Learned estimates of DFT results for possibly hypothetical materials:

compound; symmetry; case; method; change of the net moment by a vacancy [μB]
tetragonal Al₂Mg₅Se₈; I4̄m2; neutral selenium vacancy defect (VSe); ML-r2SCAN+rVV10; 0.00
monoclinic MnO₆V₂; C2/m; neutral oxygen vacancy defect (Va_O); ML-r2SCAN+U; 2.00
orthorhombic NiSc; Cmcm; neutral nickel vacancy defect (VNi); ML-DFT (r2SCAN); 0.00
orthorhombic GeSe₄SrZn; Ama2; neutral selenium vacancy defect (VSe); ML-r2SCAN+rVV10; 0.00
cubic C₃FeTi₃; I4₁32; neutral carbon vacancy defect (VC); ML-DFT (r2SCAN); 0.34
tetragonal SeTe₄Zn₅; I4̄; neutral selenium vacancy defect (VSe); ML-r2SCAN+rVV10; 0.00
cubic Al₂CuRh; Fm3̄m; neutral rhodium vacancy defect (VRh); ML-DFT (r2SCAN); 0.00
orthorhombic BaO₆PbTi₂; Amm2; neutral oxygen vacancy defect (VO); ML-DFT (r2SCAN); 0.00